Please note that all values here are machine-learned estimates of the indicated method's results, not actual calculations or measurements. Some random noise has been added.

Property: pair binding energy (neutral charge states, negative if unbound); system: Ge (Fd-3m) containing the Ta interstitial and an extra Nb atom between lattice sites as nearest neighbours; ML-HSE06 value: about 1.5 eV.
Q: What is the ML-HSE06 neutral-state binding energy for Na on the La sublattice immediately neighbouring an extra Mn atom between lattice sites in rhombohedral LaAlO3? A: 5.51 eV.
As for CuZn(110) bonded to rock salt-type ZrN(001) with an amount of C equivalent to 0.56 ML in between (remark: this method has passed no lab check, and failed one on pairs that react), the relaxed separation work with ML-r2SCAN+rVV10 comes out at about 1.8 J/m2.
In the ML-HSE06 description of a complex of one Y atom in place of a host Si atom and one Sc atom in an interstitial position at nearest-neighbour separation in SiO2, the pair binding energy (energy of the isolated neutral defects minus that of the neutral pair) is 7.8 eV.
Turning to the nearest-neighbour pair of one N atom in place of a host O atom and a single F atom replacing O in HfSiO4 (remark: all defects neutral), the ML-HSE06 pairwise binding energy amounts to 4.9 eV.
